formula & symmetry & method & ion-clamped dielectric constant \\
\hline
Al2In4GeAs4Se11 & #1 & ML-HSE06 & 7.79 \\
Mg6FeVO8 & #65 & ML-HSE06 & 3.51 \\